Rb6Ge2O7 (No. 14) was studied in ML-DFT-r2SCAN, where its estimated slope of E_g versus the natural logarithm of volume equals -4.21 eV.
Within ML-r²SCAN+rVV10, Ba4Mg3Cd9Te4Se12 (No. 65) is found to have an estimated slope of E_g versus the natural logarithm of volume of -1.57 eV.
Within ML-DFT-r2SCAN, Zn2Pd3O8 (C2/m) is found to have an estimated slope of E_g versus the natural logarithm of volume of -1.21 eV.
Within ML-r²SCAN+U, YAl2Cr2Fe3O12 (No. 152) is found to have an estimated slope of E_g versus the natural logarithm of volume of 0.96 eV.